AgGaSiO4 (R3c) by ML-r²SCAN => low-frequency dielectric constant 4.90
AuClH6O2Sb4 (P-1) by ML-r2SCAN+rVV10 => electron effective mass m* 0.50 m0
RbF (I41/amd) by ML-r2SCAN+rVV10 => E_f -2.88 eV/atom
IrPtRh (P-3) by ML-PBEsol with spin–orbit coupling => bulk resistivity at room temperature 12.0 uOhm cm
Bi2Cu2HfO4Se2 (I4/mmm) by ML-r²SCAN => r2SCAN-calculated ε_inf 10.7
CLiSc (F-43m), (110) slab by ML-r²SCAN => ionization potential (IP) 3.19 eV
sodium orthothioborate (P21/c), (100) slab, from the bulk band edges by ML-HSE06 => ionization potential (IP) 5.12 eV
aluminum oxynitride glass (N/(N+O) = 0.48) by ML-r2SCAN with HSE06's shift (remark: a learned potential made the glass; this method failed a lab check) => estimated Tauc bandgap Eg 4.15 eV
Ga5N3Te3 (Pmm2) by ML-r2SCAN+rVV10 => shear modulus 39.5 GPa
I-42d CuPN2(101) on P-4m2 InGaSb2(112) [zincblende (110)], fit 2 by ML-r2SCAN+rVV10 (remark: this method failed a lab check) => ideal work of separation 1.49 J m-2
cubic lead titanate (100)/orthorhombic molybdenum trioxide (100) heterostructure by ML-r2SCAN+rVV10 with HSE06 band edges => Ev(PbTiO3) - Ev(MoO3) 2.66 eV
Cu2MgO4 (I41/amd) by ML-r2SCAN+U and HSE06 => low-frequency dielectric constant 8.6